Neither calculated nor measured, every value below is a machine-learned model's estimate of what the named method would find. Some random noise has been added.

Using surrogate r2SCAN, we find that the interfacial segregation energy (energy at the preferred interface site, taking the semiconductor interior as zero) for Ir2Si on Ge(110) with one S atom in an interstitial position at the interface (remark: an idealized interface) is about -3.7 eV.
If you need the segregation energy for W at an interstitial site at the buried interface of amorphous Y0.6B0.4O1.5-covered Si(001) (remark: an idealized interface; a learned potential made the glass), surrogate r2SCAN gives 0.1 eV.
As for Be occupying one Ge site at the amorphous TiO2/Ge(001) interface (remark: an idealized interface; a learned potential made the glass), the interface segregation energy with surrogate r2SCAN comes out at about -2.1 eV.
As for SiGe, ordered as zinc blende (the real alloy is random) containing a vacancy on the Si sublattice and the Ag_Ge substitutional defect as nearest neighbours, the neutral binding energy (referenced to the two isolated neutral defects, positive if pairing is favoured) with surrogate HSE06 comes out at about 2.22 eV.
